Estimated by a model fitted to DFT

With ML-estimated r2SCAN+rVV10, we obtain for the SnO2(110)/Cd(0001) interface (remark: this method failed a lab check: a work of adhesion's change between two substrates) an interfacial work of separation of 1.1 J m⁻².
With ML-estimated r2SCAN+rVV10, we obtain for AcOBr(001) [P4/nmm] with an Ag(100) [Fm-3m] overlayer (remark: this method failed a lab check: work of separation) an interfacial work of separation of 0.3 J m⁻².
Calculations on Zn(0001) [P63/mmc] with a Pd13Te3(111) [Fd-3m] overlayer with ML-estimated r2SCAN+rVV10 yield an interfacial work of separation of 2.9 J m⁻².
Calculations on CaZrO3(100) [Pnma] with a CaTiO3(001) [Pnma] overlayer with ML-estimated r2SCAN+rVV10 yield an interfacial work of separation of 2.9 J m⁻².
With ML-estimated r2SCAN+rVV10, we obtain for PtCoO2(01-12) [R-3m] with a PtGe2(010) [Pnnm] overlayer an interfacial work of separation of 1.9 J m⁻².
With ML-estimated r2SCAN+rVV10, we obtain for TlAgTe(100) [Pnma] with a SiO2(10-10) [P3221] overlayer an interfacial work of separation of 1.2 J m⁻².
With ML-estimated r2SCAN+rVV10, we obtain for YbSi2(11-20) [P6/mmm] with a HfTe5(010) [Cmcm] overlayer an interfacial work of separation of 0.6 J m⁻².
With ML-estimated r2SCAN+rVV10, we obtain for Nb(110) on WSi2(101) (molybdenum disilicide structure) (remark: this method has passed no lab check, and failed one on pairs that react) an interfacial work of separation of 4.2 J m⁻².
With ML-estimated r2SCAN+rVV10, we obtain for LaRh(001) [Cmcm] with a FePt(001) [P4/mmm] overlayer an interfacial work of separation of 3.3 J m⁻².
With ML-estimated r2SCAN+rVV10, we obtain for MoS2(0001) [R3m] with a GdTaO4(001) [P2/c] overlayer an interfacial work of separation of 0.4 J m⁻².
With ML-estimated r2SCAN+rVV10, we obtain for the corundum-type Al2O3(11−20)/La(111) interface (remark: this method failed a lab check: a work of adhesion's change between two substrates) an interfacial work of separation of 1.6 J m⁻².
Calculations on Pm-3m VIr3(100) on P63/mmc NiSb(10-11) with ML-estimated r2SCAN+rVV10 yield an interfacial work of separation of 4 J m⁻².